Estimated by a model fitted to DFT

With surrogate HSE06, we obtain for the first-neighbour pair formed by Lu at a site normally held by Hf and one N atom in an interstitial position in monoclinic HfO2 an energy gain upon Lu_Hf(-1) + N_i(+1) → Lu_Hf–N_i(0) of 0.55 eV.
With estimated HSE06, we obtain for the nearest-neighbour configuration of a vacant C site and substitutional Sc on the Si site in 3C-SiC (remark: shallow levels aren't counted) a transition level above valence band (+1/0) of 1.65 eV.
Calculations on the 1NN complex of an interstitial Fe atom with one Mg atom in place of a host Si atom in diamond cubic Si in Fd-3m with ML-HSE06 yield a binding energy (positive if they attract) (Mg_Si(-1) + Fe_i(+1) → Mg_Si–Fe_i(0)) of 1.42 eV.
Calculations on a complex of Ga at an Al site and a C atom at an interstitial site in wurtzite AlN with ML-HSE06 (remark: shallow levels aren't counted) yield a transition level above valence band (+1/0) of 2.41 eV.
With ML-HSE06, we obtain for a single Ti atom replacing Si as a nearest neighbour of In on the Si sublattice in β-Si3N4 a fixed-charge binding energy for In_Si(+1) + Ti_Si(0) → In_Si–Ti_Si(+1) of 0.16 eV.
Calculations on migration of interstitial palladium in Al2O3 in R-3c (corundum, charge +3) with ML-estimated HSE06 yield a migration barrier of 3.16 eV.
With ML-estimated HSE06, we obtain for Be on Zr's site next to Y on Zr's site in Hf0.5Zr0.5O2 in hafnia's polar orthorhombic form, with Hf and Zr in alternate (001) planes a pair binding energy (Be_Zr(0) + Y_Zr(-1) → Be_Zr–Y_Zr(-1)) of 0.99 eV.
Calculations on the Si_La-Ta_La pair in rhombohedral LaAlO3 with ML-predicted HSE06 (remark: shallow levels aren't counted) yield a E(+1/0) − E_VBM of 4.43 eV.
Calculations on a single O vacancy immediately neighbouring C at a site normally held by O in B1 MgO with estimated HSE06 (remark: shallow levels aren't counted) yield a transition level for +8/+6 relative to the VBM of 0.16 eV.
With ML-estimated HSE06, we obtain for a complex of Br at a N site and substitutional Sc on the Ga sublattice in wurtzite GaN a binding energy of the pair in charge state 0 of 0.25 eV.
Calculations on a single Cr interstitial paired with one S atom in place of a host O atom at nearest-neighbour distance in monoclinic ZrO2 with ML-estimated HSE06 yield a binding energy (Fermi level at mid-gap) of 0.44 eV.
Calculations on a defect pair of interstitial vanadium and interstitial fluorine in β-Ga₂O₃ with ML-HSE06 (remark: shallow levels aren't counted) yield a (+/0) donor level above the valence band of 3.58 eV.